Crystal; Space group; Functional; Average electron effective mass [m₀]
Cd2PbCs2Se4; C2/m; ML-r²SCAN+rVV10; 0.4